Estimates, from a fitted model

Columns: ML-estimated band gap [eV]; ML-estimated thermal conductivity [W/(cm K)]; ML-estimated volume per atom [Å³ per atom]
Li2Ge(AsSe3)2 | 1.5 0.010 23.7
Mn0.15TePb0.85 | 0.44 0.011 32.3
Ag3PSe3 (space group #161) | 2.0 0.0031 22.8
K2PdN4C4Br2 | 3.5 0.014 21.1
Pb0.04Cd0.96I2 | 3.3 0.0071 36.2
Sr2BiInS4.25Se0.75 (space group #36) | 2.1 0.0068 25.8
KTbMgTe3 | 2.1 0.010 33.8
CuGa0.83In0.17S2 | 2.2 0.037 19.21
CuGa0.2Cr0.8O2 | 3.0 0.037 10.91
Zn0.7S0.76Ga0.3As0.24 | 2.5 0.056 20.6
V2CdSe4 | 0.77 0.022 21.8
Ba3Ta2FeO9 | 2.2 0.021 13.76
LiIn(BrO3)4 | 4.9 0.013 15.01
Ba2ErO6Ta | 4.5 0.033 14.96
Rb3As3IrS8 | 1.7 0.010 26.9
B0.75Sb0.25 (space group #166) | 2.2 0.36 12.64
H1.4F0.6 | 11.5 0.031 9.99
LaCo(BiO3)2 | 1.6 0.014 14.15
Na5Tb3GeAs6 | 1.1 0.016 24.5
K2NaScI6 (space group #225) | 2.8 0.0060 40.3
Ca2ZnO2Cl2 | 4.2 0.029 16.58
Ba3Sc2Cu2S2O5 | 3.0 0.020 16.75
CdBiCl0.94Br0.06O2 | 3.0 0.012 18.78
LiCdSb | 0.62 0.031 24.1